Values estimated by a neural network for real and hypothetical materials (not first-principles results)

Formula	Functional	Remark	Electron barrier [eV]
Ti4P3 on 6H-SiC(0001)	ML-r2SCAN with HSE06 band edges	this method failed a lab check	0.70
HfRh<sub>3</sub> deposited on CdTe(001)	ML-r2SCAN with HSE06 band edges	this method failed a lab check	0.50
PdCoO<sub>2</sub> deposited on Si(001)	ML-r2SCAN with HSE06 band edges	this method failed a lab check	0.34
Sc<sub>3</sub>RuC<sub>4</sub> deposited on CdS(0001)	ML-r2SCAN with HSE06 band edges	this method failed a lab check	-0.31
ScB<sub>2</sub> deposited on 6H-SiC(0001)	ML-r2SCAN with HSE06 band edges	this method failed a lab check	1.03
Mo<sub>5</sub>Si<sub>3</sub> deposited on InP(110)	ML-r2SCAN with HSE06 band edges	this method failed a lab check	0.28
PdSi deposited on c-BN(110)	ML-r2SCAN with HSE06 band edges	this method failed a lab check	2.60
Nb6C5 on AlGaAs2(110)	ML-r2SCAN with HSE06 band edges	this method failed a lab check	0.69